compound & symmetry & system & theory & defect formation energy E$_{form}$ of a closely spaced antisite pair [eV] \\
\hline
Ca$_{3}$Pd$_{2}$Ge$_{2}$ & Immm & pair of Pd_Ge and Ge_Pd antisite defects, charge: 0 & ML-r²SCAN & 0.7 \\
Co$_{3}$Zn$_{10}$ & Fmm2 & pair of Co_Zn and Zn_Co antisite defects, charge: 0 & ML-r²SCAN & -0.1 \\
Cs$_{5}$U$_{2}$O$_{4}$ICl$_{8}$ & Immm & pair of Cs_U and U_Cs antisite defects, charge: 0 & ML-r²SCAN+rVV10 & 4.5 \\
HgMgS2 & P-4m2 & Mg and Hg on each other's sites, charge: 0 & ML-r²SCAN+rVV10 & -0.1 \\
Cr$_{4}$NbC$_{4}$ & I4/m & pair of Nb_Cr and Cr_Nb antisite defects, charge: 0 & ML-r²SCAN & 0.9 \\
aluminum phosphate & P-4m2 & pair of P_Al and Al_P antisite defects, charge: 0 & ML-r²SCAN & 3.0 \\
lithium aluminum disulfide & I-42d & pair of Li_Al and Al_Li antisite defects, charge: 0 & ML-r²SCAN & 1.9 \\
Pb$_{5}$Bi$_{4}$ & C2/m & pair of Pb_Bi and Bi_Pb antisite defects, charge: 0 & ML-r²SCAN & 0.0 \\
Fe5AlSi2 & P4/mmm & Si and Al on each other's sites, charge: 0 & ML-r²SCAN & 0.0 \\
Y$_{3}$Rh$_{8}$Cu & R3m & pair of Y_Rh and Rh_Y antisite defects, charge: 0 & ML-r²SCAN & 1.9 \\
Mg$_{2}$Hf$_{3}$O$_{8}$ & P4$_{3}$32 & pair of Mg_Hf and Hf_Mg antisite defects, charge: 0 & ML-r²SCAN+U & 1.0 \\
V16CSe15 & Fmm2 & C and V on each other's sites, charge: 0 & ML-r²SCAN & 6.2 \\
WPt & Pm-3m & pair of W_Pt and Pt_W antisite defects, charge: 0 & ML-r²SCAN & 1.3 \\
Ge3Si13 & P1 & Ge and Si on each other's sites, charge: 0 & ML-r²SCAN & 0.0 \\
Be$_{2}$GeSiP$_{4}$ & I-4 & pair of Ge_Si and Si_Ge antisite defects, charge: 0 & ML-r²SCAN & 0.0 \\
Mg$_{3}$Ag & Pm-3m & pair of Ag_Mg and Mg_Ag antisite defects, charge: 0 & ML-r²SCAN & 0.3 \\
Co2ZrFe & Fm-3m & Fe and Zr on each other's sites, charge: 0 & ML-r²SCAN & 1.0 \\
Ag$_{8}$Bi$_{7}$CrF$_{32}$ & C2/m & pair of F_Cr and Cr_F antisite defects, charge: 0 & ML-r²SCAN & 4.0 \\
Li$_{2}$TiTe$_{3}$ & C2/m & pair of Li_Ti and Ti_Li antisite defects, charge: 0 & ML-r²SCAN & 0.8 \\
GeSb$_{2}$O$_{7}$ & C2/c & pair of Sb_Ge and Ge_Sb antisite defects, charge: 0 & ML-r²SCAN & 0.4 \\
lanthanum dialuminide & Imma & pair of Al_La and La_Al antisite defects, charge: 0 & ML-r²SCAN & 3.3 \\
Ir$_{3}$Si$_{7}$ & Im-3m & pair of Si_Ir and Ir_Si antisite defects, charge: 0 & ML-r²SCAN & 3.2 \\
RhSn$_{3}$ & I4$_{1}$/acd & pair of Rh_Sn and Sn_Rh antisite defects, charge: 0 & ML-r²SCAN & 2.4 \\
Na$_{4}$BiSc$_{3}$S$_{8}$ & R-3m & pair of Bi_Sc and Sc_Bi antisite defects, charge: 0 & ML-r²SCAN+rVV10 & 0.1 \\
TlMnGaF$_{6}$ & P312 & pair of Tl_Mn and Mn_Tl antisite defects, charge: 0 & ML-r²SCAN+U & 0.9 \\
Pd$_{2}$Ni$_{9}$Rh & P4/mmm & pair of Ni_Rh and Rh_Ni antisite defects, charge: 0 & ML-r²SCAN & -0.2 \\
InHg$_{3}$ & P6$_{3}$/mmc & pair of Hg_In and In_Hg antisite defects, charge: 0 & ML-r²SCAN & 0.2 \\
LaIrGe3 & I4mm & Ge and Ir on each other's sites, charge: 0 & ML-r²SCAN & 1.8 \\
Y3Cu3Zn & C2/m & Y and Zn on each other's sites, charge: 0 & ML-r²SCAN & 1.5 \\
Sr$_{6}$PbO$_{8}$ & Fm-3m & pair of Sr_Pb and Pb_Sr antisite defects, charge: 0 & ML-r²SCAN & 2.2 \\
SrPt$_{2}$Si$_{2}$ & P2$_{1}$/c & pair of Pt_Si and Si_Pt antisite defects, charge: 0 & ML-r²SCAN & 2.5 \\
Li11TiSb5 & Cm & Ti and Li on each other's sites, charge: 0 & ML-r²SCAN+rVV10 & 1.3 \\